* PbIn2PoTe2 [Pnma], (100) surface: ML-r2SCAN+rVV10 IP 4.94 eV
* monoclinic FeRbS<sub>2</sub> [No. 15], (001) face: ML-r2SCAN+rVV10 IP 4.48 eV
* orthorhombic AgS<sub>3</sub>SrY [No. 62], (210) face: ML-r2SCAN+rVV10 IP 5.03 eV
* orthorhombic F<sub>5</sub>InZr [No. 64], (001) face: ML-r2SCAN IP 6.31 eV
* Rb2BaTa2O7 [I4/mmm], (001) surface: ML-r2SCAN IP 3.72 eV
* CaVSiO4 [P4122], (110) surface: ML-r2SCAN IP 3.26 eV
* cubic Cu<sub>3</sub>NbTe<sub>4</sub> [No. 215], (100) face: ML-r2SCAN+rVV10 IP 4.57 eV
* SrCaTe4 [I422], (112) surface: ML-r2SCAN IP 4.35 eV
* monoclinic O<sub>13</sub>Si<sub>6</sub>Sr<sub>2</sub> [No. 12], (20-1) face: ML-r2SCAN IP 5.42 eV
* triclinic Au<sub>2</sub>HfO<sub>5</sub> [No. 1], (010) face: ML-r2SCAN+rVV10 IP 6.89 eV
* CdGeN2 [Pna21], (100) surface: ML-r2SCAN IP 5.34 eV
* Ga2Ge2SeS4 [P-3m1], (0001) surface: ML-r2SCAN IP 5.59 eV
* orthorhombic CsFeMoO<sub>5</sub> [No. 62], (010) face: ML-r2SCAN IP 5.55 eV
* orthorhombic GeNi<sub>4</sub>O<sub>5</sub> [No. 58], (010) face: ML-r2SCAN+U IP 4.95 eV
* monoclinic BiLa<sub>3</sub>O<sub>6</sub> [No. 12], (11-1) face: ML-r2SCAN IP 4.55 eV
* trigonal F<sub>2</sub>O<sub>22</sub>Si<sub>8</sub>Sr<sub>2</sub>Zn<sub>5</sub> [No. 156], (10-12) face: ML-r2SCAN IP 6.53 eV
* BaSm4Mg7Fe4O20 [P63/mmc], (10-10) surface: ML-r2SCAN+U (remark: 4f levels left out) IP 4.63 eV
* rhombohedral BKS<sub>2</sub> [No. 167], (21-31) face: ML-r2SCAN IP 5.18 eV
* monoclinic FeNbO<sub>4</sub> [No. 14], (110) face: ML-r2SCAN+U IP 7.66 eV
* triclinic Ag<sub>3</sub>PSSb<sub>2</sub>Se<sub>3</sub>Te<sub>2</sub> [No. 2], (2-12) face: ML-r2SCAN IP 5.27 eV
* MnBeN2 [Pnnm], (100) face: ML-r2SCAN IP 4.63 eV
* LaBiF6 [P-62m], (10-11) surface: ML-r2SCAN+U IP 8.07 eV
* hexagonal CuLu<sub>3</sub>SiTe<sub>7</sub> [No. 173], (11-20) face: ML-r2SCAN IP 4.72 eV
* trigonal HgS [No. 154], (10-10) face: ML-r2SCAN+rVV10 IP 6.11 eV
* rhombohedral Li<sub>2</sub>O<sub>6</sub>SbTa [No. 148], (10-11) face: ML-r2SCAN IP 6.36 eV
* orthorhombic O<sub>5</sub>Sn<sub>2</sub>Sr [No. 55], (100) face: ML-r2SCAN IP 5.97 eV
* rhombohedral CaMgTe<sub>2</sub> [No. 166], (10-10) face: ML-r2SCAN+rVV10 IP 5.28 eV
* orthorhombic Cu<sub>3</sub>O<sub>5</sub>Sr<sub>2</sub> [No. 65], (110) face: ML-r2SCAN IP 4.47 eV
* orthorhombic HfN<sub>4</sub>TaTb [No. 61], (100) face: ML-r2SCAN (remark: 4f levels left out) IP 4.48 eV
* cubic O<sub>6</sub>SnSr<sub>2</sub>Ti [No. 225], (111) face: ML-r2SCAN IP 4.76 eV
* tetragonal GeSe<sub>6</sub>Si<sub>2</sub> [No. 122], (101) face: ML-r2SCAN IP 5.80 eV
* CsCoVF6 [P-1], (01-1) surface: ML-r2SCAN IP 3.99 eV